Crystal & Theory & Remark & Result \\
\hline
Al0.75Ga0.25As0.3125Sb0.6875/In0.25Al0.75As on Hg0.1875Cd0.8125S(110) & ML-HSE06 with spin–orbit coupling & this method failed a lab check & valence band lineup (Al0.75Ga0.25As0.3125Sb0.6875 measured from In0.25Al0.75As) 0.67 eV \\
In0.5Al0.125Ga0.375As/AlAs on AlAs(110) & ML-HSE06 with spin–orbit coupling & this method failed a lab check & valence band lineup (In0.5Al0.125Ga0.375As measured from AlAs) 0.71 eV \\